Machine-learning estimates, not calculations

When CoAl(110) on Pd-ended PdCoO2(0001) (delafossite structure) is calculated with ML-estimated r2SCAN+rVV10 (remark: this method has passed no lab check, and failed one on pairs that react), the ideal work of separation (W_sep) is 5 J m-2.
When the orthorhombic ScGe2(010)/cubic InP(110) interface is calculated with ML-estimated r2SCAN+rVV10 (remark: this method failed a lab check: work of separation), the separation work is 1.3 J m-2.
When the tetragonal NbIr(100)/rhombohedral NaYS2(0001) interface is calculated with ML-estimated r2SCAN+rVV10 (remark: this method failed a lab check: work of separation), the separation work is 1 J m-2.
When Fm-3m ZrB12(110) on Fd-3m HfW2(100) is calculated with ML-estimated r2SCAN+rVV10, the separation work is 5.4 J m-2.
When the rhombohedral Sb(0001)/monoclinic Bi2O3(010) interface is calculated with ML-estimated r2SCAN+rVV10 (remark: this method failed a lab check: work of separation), the separation work is 0.3 J m-2.
When P-3m1 Sb2Te(0001) on C2/c Nb2O5(100) is calculated with ML-estimated r2SCAN+rVV10 (remark: this method failed a lab check: work of separation), the separation work is 0.3 J m-2.
When the cubic TiIr3(111)/cubic BaO(100) interface is calculated with ML-estimated r2SCAN+rVV10 (remark: this method failed a lab check: work of separation), the separation work is 1.2 J m-2.
We ran ML-estimated r2SCAN+rVV10 on the monoclinic Ta6S(100)/cubic HfO2(110) interface (remark: this method failed a lab check: work of separation) and found that its separation work is 2 J m-2.
When I4/mmm MoSi2(001) on Cmcm CaSO4(010) is calculated with ML-estimated r2SCAN+rVV10 (remark: this method failed a lab check: work of separation), the separation work is 0.5 J m-2.
We ran ML-estimated r2SCAN+rVV10 on Si2N2O(010) with a CuPd(110) overlayer (remark: this method failed its lab check) and found that its ideal work of separation (W_sep) is 2 J m-2.
We ran ML-estimated r2SCAN+rVV10 on the trigonal IrGe4(10-11)/cubic SnF3(100) interface (remark: this method failed a lab check: work of separation) and found that its separation work is 0.4 J m-2.
When the cubic ErSb(100)/tetragonal AgInSe2(110) interface is calculated with ML-estimated r2SCAN+rVV10 (remark: this method failed a lab check: work of separation), the separation work is 0.8 J m-2.
When GaN(10−10) with a Cu3Au(111) overlayer is calculated with ML-estimated r2SCAN+rVV10 (remark: this method failed its lab check), the ideal work of separation (W_sep) is 1.8 J m-2.
We ran ML-estimated r2SCAN+rVV10 on Sr-terminated SrSnO3(010) with a Ti(0001) overlayer (remark: this method failed a lab check: a work of adhesion's change between two substrates) and found that its ideal work of separation (W_sep) is 1.8 J m-2.
We ran ML-estimated r2SCAN+rVV10 on the rhombohedral RbHoSe2(0001)/tetragonal Ba2PbO4(112) interface and found that its separation work is 0.6 J m-2.
When the cubic K2O(110)/cubic GaAs(110) interface is calculated with ML-estimated r2SCAN+rVV10, the separation work is 0.9 J m-2.
We ran ML-estimated r2SCAN+rVV10 on Ti5Si3(10−10) with a CuZn(110) overlayer (remark: this method has passed no lab check, and failed one on pairs that react) and found that its ideal work of separation (W_sep) is 3.5 J m-2.
We ran ML-estimated r2SCAN+rVV10 on the tetragonal W5Si3(100)/cubic RbH(100) interface (remark: this method failed a lab check: work of separation) and found that its separation work is 1.4 J m-2.
When P63/mmc Nb4AlC3(0001) on R-3 ZnPdF6(01-12) is calculated with ML-estimated r2SCAN+rVV10 (remark: this method failed a lab check: work of separation), the separation work is 6 J m-2.
We ran ML-estimated r2SCAN+rVV10 on the orthorhombic GdScO3(110)/hexagonal WS2(0001) interface and found that its separation work is 0.4 J m-2.
We ran ML-estimated r2SCAN+rVV10 on the cubic ScRh3(100)/trigonal Sc2C(0001) interface and found that its separation work is 4.6 J m-2.
When the cubic Mo3Ge(100)/trigonal CdAs2O6(10-12) interface is calculated with ML-estimated r2SCAN+rVV10 (remark: this method failed a lab check: work of separation), the separation work is 3.2 J m-2.
We ran ML-estimated r2SCAN+rVV10 on the cubic Nb3Sn(110)/monoclinic ScNbO4(110) interface (remark: this method failed a lab check: work of separation) and found that its separation work is 2.1 J m-2.
We ran ML-estimated r2SCAN+rVV10 on the cubic BaMoO3(111)/cubic Mo3Al2C(100) interface and found that its separation work is 3.4 J m-2.
When the orthorhombic FeAl6(001)/cubic Ag(111) interface is calculated with ML-estimated r2SCAN+rVV10, the separation work is 2.2 J m-2.
We ran ML-estimated r2SCAN+rVV10 on the orthorhombic NdGaO3(001)/rhombohedral SrCN2(01-12) interface and found that its separation work is 1.5 J m-2.
When the hexagonal Tb(10-10)/rhombohedral AlF3(01-12) interface is calculated with ML-estimated r2SCAN+rVV10 (remark: this method failed a lab check: work of separation), the separation work is 1.3 J m-2.
We ran ML-estimated r2SCAN+rVV10 on the tetragonal BaO2(001)/cubic MgRh2O4(100) interface and found that its separation work is 1.1 J m-2.
We ran ML-estimated r2SCAN+rVV10 on the trigonal PtSe2(0001)/rhombohedral AlF3(0001) interface (remark: this method failed a lab check: work of separation) and found that its separation work is 0.2 J m-2.
We ran ML-estimated r2SCAN+rVV10 on Al(001) on La2O3(0001) (A-type sesquioxide structure) (remark: this method failed a lab check: a work of adhesion's change between two substrates) and found that its ideal work of separation (W_sep) is 1.1 J m-2.
When the orthorhombic PbZrO3(100)/tetragonal AgInS2(110) interface is calculated with ML-estimated r2SCAN+rVV10, the separation work is 0.7 J m-2.
We ran ML-estimated r2SCAN+rVV10 on the cubic YSe(100)/tetragonal La2O2Te(102) interface (remark: this method failed a lab check: work of separation) and found that its separation work is 0.9 J m-2.